Estimated by a model fitted to DFT

ML-predicted HSE06 predicts that Ga on Mo's site next to Se on S's site in 2H-MoS2 (P63/mmc) (remark: shallow levels aren't counted) has a (0/-) acceptor level above the valence band of 0.19 eV.

estimated HSE06 gives S replacing O next to an interstitial Li atom in hafnia (HfO<sub>2</sub>) (Pca2<sub>1</sub>, #29) (remark: shallow levels aren't counted) a (-/2-) double acceptor level above the valence band of 5.85 eV.